Surrogate-model predictions

Task: estimate the ML-predicted HSE06 result for Re on Zn's site next to a vacancy of O in wurtzite ZnO in P63mc (remark: shallow levels aren't counted).
Answer: (+5/+4) transition level below the conduction band 2.17 eV

Q: What does ML-estimated HSE06 give for a vacancy on the gallium sublattice adjacent to a zirconium dopant on a gallium site in CuAu-type In$_{0.5}$Ga$_{0.5}$As (chemically ordered alloy)?
A: The pair binding energy (positive = bound) for (Zr$_\text{Ga}$-V$_\text{Ga}$)$^{-2}$ from Zr$_\text{Ga}^{+1}$ + V$_\text{Ga}^{-3}$ is 0.97 eV.

Q: What does ML-HSE06 give for a chlorine dopant on a nitrogen site adjacent to a calcium dopant on an aluminum site in AlN?
A: The pair binding energy (positive = bound) for (Ca$_\text{Al}$-Cl$_\text{N}$)$^{0}$ from Ca$_\text{Al}^{-1}$ + Cl$_\text{N}^{+1}$ is 0.95 eV.

Task: estimate the ML-predicted HSE06 result for a zirconium dopant on a lanthanum site adjacent to a zinc dopant on a lanthanum site in hexagonal La$_{2}$O$_{3}$.
Answer: pair binding energy (positive = bound) for (Zn$_\text{La}$-Zr$_\text{La}$)$^{+2}$ from Zn$_\text{La}^{+1}$ + Zr$_\text{La}^{+1}$ 0.4 eV